Output of a DFT surrogate:

With an ML model of a dielectric-dependent hybrid + spin-orbit coupling, we obtain for the PbZr0.25Ti0.75O3/Sr0.5Pb0.5Zr0.25Sn0.75O3 heterojunction on BiAl0.75Ga0.25O3(001) (remark: this method failed a lab check) a conduction band offset (Sr0.5Pb0.5Zr0.25Sn0.75O3 relative to PbZr0.25Ti0.75O3) of 1.43 eV.
With an ML model of a dielectric-dependent hybrid + spin-orbit coupling, we obtain for β-Al0.5In0.25Ga1.25O3/β-In0.5Ga1.5O3 on β-Al0.5In0.5GaO3(−201) (remark: this method failed a lab check) a conduction band offset (β-In0.5Ga1.5O3 relative to β-Al0.5In0.25Ga1.25O3) of -0.33 eV.
With an ML model of a dielectric-dependent hybrid + spin-orbit coupling, we obtain for β-Al0.75Ga1.25O3/β-Al1.25Ga0.75O3 on β-Al0.25In0.25Ga1.5O3(010) (remark: this method failed a lab check) a conduction band offset (β-Al1.25Ga0.75O3 relative to β-Al0.75Ga1.25O3) of 0.50 eV.
Calculations on PbSn0.75Ti0.25O3/PbHfO3 on Sr0.5Ca0.5Zr0.75Ti0.25O3(001) with an ML model of a dielectric-dependent hybrid + spin-orbit coupling (remark: this method failed a lab check) yield a conduction band offset (PbHfO3 relative to PbSn0.75Ti0.25O3) of 0.15 eV.
Calculations on the β-Al1.25In0.5Ga0.25O3/β-Al0.5Ga1.5O3 heterojunction on β-Al0.75In0.25GaO3(−201) with an ML model of a dielectric-dependent hybrid + spin-orbit coupling (remark: this method failed a lab check) yield a conduction band offset (β-Al0.5Ga1.5O3 relative to β-Al1.25In0.5Ga0.25O3) of -0.31 eV.
Calculations on the AgTaO3/CaHfO3 heterojunction on GdScO3(001) with an ML model of a dielectric-dependent hybrid + spin-orbit coupling (remark: this method failed a lab check) yield a conduction band offset (CaHfO3 relative to AgTaO3) of 2.53 eV.
With an ML model of a dielectric-dependent hybrid + spin-orbit coupling, we obtain for the BiScO3/LaAl0.5Lu0.5O3 heterojunction on BiAl0.5Y0.5O3(001) (remark: this method failed a lab check) a conduction band offset (LaAl0.5Lu0.5O3 relative to BiScO3) of 2.29 eV.
Calculations on KTaO3/BaHf0.75Sn0.25O3 on BiGa0.75In0.25O3(001) with an ML model of a dielectric-dependent hybrid + spin-orbit coupling (remark: this method failed a lab check) yield a conduction band offset (BaHf0.75Sn0.25O3 relative to KTaO3) of 2.40 eV.
Calculations on the PbZr0.25Ti0.75O3/NaSbO3 heterojunction on NdGaO3(001) with an ML model of a dielectric-dependent hybrid + spin-orbit coupling (remark: this method failed a lab check) yield a conduction band offset (NaSbO3 relative to PbZr0.25Ti0.75O3) of -0.86 eV.
Calculations on KTa0.5Nb0.5O3/Sr0.5Ca0.5Zr0.75Ti0.25O3 on Y0.5Bi0.5ScO3(001) with an ML model of a dielectric-dependent hybrid + spin-orbit coupling (remark: this method failed a lab check) yield a conduction band offset (Sr0.5Ca0.5Zr0.75Ti0.25O3 relative to KTa0.5Nb0.5O3) of 1.27 eV.
Calculations on the Sr0.5Pb0.5Zr0.75Ti0.25O3/SrHfO3 heterojunction on Sr0.5Pb0.5Zr0.75Ti0.25O3(001) with an ML model of a dielectric-dependent hybrid + spin-orbit coupling (remark: this method failed a lab check) yield a conduction band offset (SrHfO3 relative to Sr0.5Pb0.5Zr0.75Ti0.25O3) of 1.66 eV.
Calculations on the NaNbO3/LaScO3 heterojunction on NdScO3(001) with an ML model of a dielectric-dependent hybrid + spin-orbit coupling (remark: this method failed a lab check) yield a conduction band offset (LaScO3 relative to NaNbO3) of 2.95 eV.